Estimates from a network trained on simulations for possibly hypothetical materials (not first-principles results).

Crystal, Space group, Functional, Highest polar longitudinal frequency [cm-1]
magnesium zirconium oxide (Mg6ZrO12), "R-3, #148", ML-r2SCAN and HSE06, 883
Na3HfH7, Cm, ML-DFT-r2SCAN, 1630
manganese zinc cobalt fluoride (MnZn3Co2F12), "Pmm2, #25", ML-r2SCAN+U and HSE06, 550
rubidium lead bromide (Rb4PbBr6), "Pbam, #55", ML-r2SCAN and r2SCAN+rVV10, 145
Ge(NbO4)F, "Pnma, #62", ML-DFT-r2SCAN, 1009
strontium cobalt tantalum oxide (SrCoTaO5), "C2/c, #15", ML-r2SCAN+U and HSE06, 841
Na6Li6I3Br3N2, Fm-3m, ML-DFT-r2SCAN, 542
BiTeHO5, Cc, ML-DFT-r2SCAN, 3638
CaGaSbO, "P6_3mc, #186", ML-DFT-r2SCAN, 610
copper iron oxide (CuFe4O10), "Cm, #8", ML-r2SCAN+U and HSE06, 811
Ba4BiAsS, "Pm, #6", ML-r2SCAN+rVV10 and r2SCAN, 233
barium nickel uranium oxide (Ba2NiUO6), "Fm-3m, #225", ML-DFT-r2SCAN, 690
In3BrF2, "Cm, #8", ML-r2SCAN and HSE06, 336
zinc molybdenum oxide (ZnMo2O7), "P2_1, #4", ML-DFT-r2SCAN, 1021
strontium gallium oxide (Sr3Ga2O6), "R3, #146", ML-DFT-r2SCAN, 734
copper silver phosphide (Cu3AgP8), "Pc, #7", ML-DFT-r2SCAN, 483